Estimated by a model fitted to DFT

ML-estimated r2SCAN+rVV10 predicts that SrSb$_{2}$O$_{6}$(10$\bar{1}$1) with a Ge$_{4}$As$_{2}$Te$_{7}$(0001) overlayer has a work per unit area to separate the interface into two free surfaces of 0.4 J/m2.
ML-estimated r2SCAN+rVV10 gives rhombohedral MoS$_{2}$(0001) with a LaRh$_{2}$(111) overlayer (remark: this method failed a lab check: work of separation) a work per unit area to separate the interface into two free surfaces of 1.5 J/m2.
ML-estimated r2SCAN+rVV10 predicts that Cmcm ScGe2(010) on I-4 Zr3Te(110) has a work per unit area to separate the interface into two free surfaces of 4.3 J/m2.
ML-estimated r2SCAN+rVV10 gives IrF$_{3}$(0001) with a rhombohedral MoS$_{2}$(0001) overlayer a work per unit area to separate the interface into two free surfaces of 0.7 J/m2.